ML-r2SCAN gives RbAuH2 in I4/mcm a shear modulus of 9.2 GPa.
ML-r2SCAN predicts that V_N^{0} in Ga2La3N5 in #14 (N-rich conditions) has a formation energy of 2.14 eV.
ML-r2SCAN with HSE06 band edges gives S_Fr in FrInS2O8 in #12 (at the chemical potential limit most favorable to the defect) (remark: further charges may be stable) a formation energy with Fermi level in mid gap of 3.30 eV.
ML-r2SCAN predicts that the Pt(Au) alloy at 400 K has a free energy of segregation to grain boundaries of -0.19 eV.